According to ML-r²SCAN with HSE06 band edges, S_P in Li4 P2 Sr1 [R-3m] (in the growth that favours it most) (remark: further charges may be stable) has a formation energy with Fermi level in mid gap of -0.12 eV.